# Properties predicted by machine learning for known or invented materials (not first-principles results)

[ML-r2SCAN meta-GGA] Y2Pd3GaSn4 [P-4m2]: lowest plasmon frequency = 13.3 eV
[ML-r2SCAN meta-GGA] LaCuPd2Al4 [R-3m]: lowest plasmon frequency = 14.2 eV
[ML-r2SCAN meta-GGA] SrCa2Ga2Ge2 [Pmm2]: lowest plasmon frequency = 11.8 eV
[ML-r2SCAN meta-GGA] BaRhSn [Pnma]: lowest plasmon frequency = 11.0 eV
[ML-r2SCAN meta-GGA] Hf4AlAs [I422]: lowest plasmon frequency = 18.3 eV
[ML-r2SCAN meta-GGA] ScNi3Zn9 [C2/m]: lowest plasmon frequency = 13.3 eV
[ML-r2SCAN meta-GGA] Fe6Co3Ge8Ir9 [P4/mmm]: lowest plasmon frequency = 21.9 eV
[ML-r2SCAN meta-GGA] SrPd3P3 [Pm-3n]: lowest plasmon frequency = 15.2 eV